Y9Zr3MnCo25Ru14 in R3m | ML-r²SCAN | formation energy from the elements -0.2 eV per atom
C16H12F5NO2 in P21 | ML-HSE06+D3 | formation energy from the elements -0.4 eV per atom